Learned estimates of DFT results for possibly hypothetical materials (not calculations)

Formula	Symmetry	System	Theory	Remark	Result
a-B0.57Co0.24H0.19 (ρ = 1.816 g/cm³)	-	-	ML-r²SCAN+rVV10	a learned potential made the glass	E 155 GPa
orthorhombic NbAg2(110) surface	#63	-	an ML model of the study of adsorption in HSE06 (starting from r²SCAN's structures)	-	H adsorption energy (HSE06) -0.55 eV
tetragonal Ba2ZnO2F2(110) surface	#139	from the bulk band edges	ML-HSE06	-	ionization potential 4.51 eV
a-Te0.38Si0.28S0.17Se0.17	-	-	ML-r²SCAN+rVV10	a learned potential made the glass	E_form -0.23 eV per atom
triclinic Ag8ScGa7Te16	#1	-	ML-r²SCAN	-	B0 43.3 GPa
monoclinic AsAuO2(001) surface	#11	-	ML-r²SCAN	-	ionization potential 5.38 eV
In0.75Ga0.25As0.1875P0.8125/InP, pseudomorphic on InP(001)	-	-	ML-HSE06 + spin-orbit coupling	this method failed a lab check	conduction band offset of the second layer with respect to the first layer 0.04 eV
Fe(110) in contact with α-silicon nitride-structured Si3N4(10−10)	-	-	ML-r²SCAN+rVV10 with HSE06 band edges	-	ΦBn 3.71 eV
β-(Al0.625Ga0.375)2O3/β-(Al0.375Ga0.625)2O3, pseudomorphic on β-Al0.25In0.25Ga1.5O3(−201)	-	-	an ML model of a dielectric-dependent hybrid + spin-orbit coupling	this method failed a lab check	valence band offset of the first layer with respect to the second layer -0.16 eV
trigonal Ba4Al4CuAg	#164	-	ML-r²SCAN	-	free-carrier plasma frequency 2.34 eV
triclinic SiSb3AsPd3Se4	#2	-	ML-r²SCAN+D4	-	isotopically pure average lattice thermal conductivity at 300 K (r2SCAN, BTE) 4.1 W/m·K
Sc13In2	P-1	-	ML-r²SCAN	-	free-carrier plasma frequency 1.31 eV
cubic Gd3Sc2Fe3O12	#230	-	ML-r²SCAN	-	predicted E_gap 2.27 eV
hexagonal YTe(10-10) surface	#194	-	ML-PBEsol	-	WF 3.45 eV
hexagonal BaCaMgSbAs	#188	-	ML-HSE06	-	high-frequency relative permittivity 8.5
solid solution of niobium in platinum at a temperature of 700 K	-	-	ML-r²SCAN	-	free energy of grain boundary segregation -0.06 eV
trigonal Ba3O2Cl(0001) surface	#164	-	ML-r²SCAN	-	WF 3.16 eV
cubic Be2C	#225	-	ML-r²SCAN+rVV10	-	B0 205 GPa
monoclinic Mn9V2Cu6AgSbO32	#4	-	ML-r²SCAN	-	E_f -1.64 eV per atom
Ag2AlBO4	P-42m	Al vacancy	ML-r²SCAN with HSE06 band edges	further charges may be stable	(0/−1) acceptor level above the valence band 1.19 eV
a-Hf0.72Al0.15Y0.13O1.86	-	-	ML-r²SCAN+rVV10	a learned potential made the glass	E 146 GPa
amorphous Zr62Si38 oxynitride with 42% N	-	-	ML-r²SCAN+rVV10	a learned potential made the glass	E_form -2.52 eV per atom
triclinic Y5Al2Si2N8	#1	-	ML-r²SCAN	-	G-modulus 103 GPa
rhombohedral ZrB2	#166	-	ML-r²SCAN	-	G-modulus 227 GPa